Estimates from a network trained on simulations for known or invented materials

Formula; Symmetry; Case; Method; Result
rhombohedral Re2Dy5Te2; R-3m; (10-17) surface; ML-r2SCAN; adsorption energy of H by r2SCAN -1.01 eV
tetragonal HfCaRb2O4; I-4; (001) surface; ML-RPBE; adsorption energy of N by RPBE 2.21 eV
As2Se3; P-1; (102) surface; an ML model of the study of adsorption in HSE06 (starting from r2SCAN's structures); adsorption energy of H by HSE06 0.64 eV
hexagonal MgBaO3; P6_3/mmc; (10-11) surface; ML-r2SCAN; adsorption energy of H by r2SCAN -0.73 eV